Machine-learning estimates for materials that may not exist

ML-HSE06 hybrid DFT predicts that Sn_Cd in Cu₂CdGeTe₂S₂ (No. 5) (remark: further charges may be stable) has an ε(0/1+) − Ev of 0.52 eV. ML-r2SCAN with HSE06 band edges gives V_O in Ga₂O₃ (No. 33) (remark: further charges may be stable) an ε(0/1+) − Ev of 3.46 eV.